Machine-learning estimates for materials that may not exist

Ti₈SiPd₃ (space group P4/mmm, #123); ML-DFT (r2SCAN); absorption of a small sphere in water (400 to 700 nm) 14.3 μm²/μm³
AuMnTe₄ (space group C2/m, #12); ML-r²SCAN+rVV10; absorption of a small sphere in water (400 to 700 nm) 17.9 μm²/μm³
BaW16O42(As2O7)2 (space group Cccm); ML-r²SCAN+U; absorption of a small sphere in water (400 to 700 nm) 4.16 μm²/μm³
CrMo₄Nb₄ (space group I4/mmm, #139); ML-DFT (r2SCAN); absorption of a small sphere in water (400 to 700 nm) 10.1 μm²/μm³
CoZn₅Al₅ (space group I4mm, #107); ML-DFT (r2SCAN); absorption of a small sphere in water (400 to 700 nm) 7.09 μm²/μm³
Nb4In3B8Mo4Ru (space group Amm2); ML-r²SCAN+rVV10; absorption of a small sphere in water (400 to 700 nm) 10.7 μm²/μm³
MnAl6Fe2Co3 (space group P-1); ML-DFT (r2SCAN); absorption of a small sphere in water (400 to 700 nm) 15.4 μm²/μm³
ZrRhMn (space group P6̄2m, #189); ML-DFT (r2SCAN); absorption of a small sphere in water (400 to 700 nm) 12.4 μm²/μm³
Zn₅MgY₆ (space group Cmmm, #65); ML-DFT (r2SCAN); absorption of a small sphere in water (400 to 700 nm) 16.1 μm²/μm³
Zn₃Ag₆Mg₂ (space group C2/m, #12); ML-DFT (r2SCAN); absorption of a small sphere in water (400 to 700 nm) 16.0 μm²/μm³
Rh₃Be₂B₂ (space group Pbam, #55); ML-DFT (r2SCAN); absorption of a small sphere in water (400 to 700 nm) 14.2 μm²/μm³
SnCoSb (space group Pmn2₁, #31); ML-DFT (r2SCAN); absorption of a small sphere in water (400 to 700 nm) 8.09 μm²/μm³
Pt₂ScAs₂ (space group P2₁/m, #11); ML-DFT (r2SCAN); absorption of a small sphere in water (400 to 700 nm) 13.0 μm²/μm³
Pd₆CrV₄Mn₈Sc₃ (space group P3̄m1, #164); ML-DFT (r2SCAN); absorption of a small sphere in water (400 to 700 nm) 14.6 μm²/μm³
Y2IrF4 (space group I4/mmm); ML-DFT (r2SCAN); absorption of a small sphere in water (400 to 700 nm) 14.5 μm²/μm³
W₄In₅Sc₆C₅ (space group Pmma, #51); ML-DFT (r2SCAN); absorption of a small sphere in water (400 to 700 nm) 13.9 μm²/μm³
PdTa₂Ti (space group P4mm, #99); ML-DFT (r2SCAN); absorption of a small sphere in water (400 to 700 nm) 14.6 μm²/μm³
Pd₄Sn₉V₃Mg₈ (space group I4/mmm, #139); ML-DFT (r2SCAN); absorption of a small sphere in water (400 to 700 nm) 13.1 μm²/μm³
Ag₃As₂Pd₂₃Se₂₅ (space group Imm2, #44); ML-DFT (r2SCAN); absorption of a small sphere in water (400 to 700 nm) 17.8 μm²/μm³
CoInSc4 (space group C2/m); ML-DFT (r2SCAN); absorption of a small sphere in water (400 to 700 nm) 15.5 μm²/μm³
AlMo₄Sr₂Ge₃ (space group P4̄m2, #115); ML-DFT (r2SCAN); absorption of a small sphere in water (400 to 700 nm) 12.0 μm²/μm³
BiSn2S4 (space group R-3m); ML-r²SCAN+rVV10; absorption of a small sphere in water (400 to 700 nm) 7.10 μm²/μm³
Pt₂₈Pd₁₅Al₅Sr₄ (space group Cm, #8); ML-DFT (r2SCAN); absorption of a small sphere in water (400 to 700 nm) 15.8 μm²/μm³
Sn₄La (space group Cmcm, #63); ML-DFT (r2SCAN); absorption of a small sphere in water (400 to 700 nm) 12.1 μm²/μm³